Surrogate-model predictions

Calculations on the ScRh₃(111)/LiRhO₂(0001) interface with ML-predicted r2SCAN+rVV10 (remark: this method failed a lab check: work of separation) yield a work of separation of 1.22 J/m². With ML-predicted r2SCAN+rVV10, we obtain for nickel(111) on an yttrium tantalate (010) substrate (remark: this method failed a lab check: a work of adhesion's change between two substrates) a work of separation of 1.04 J/m².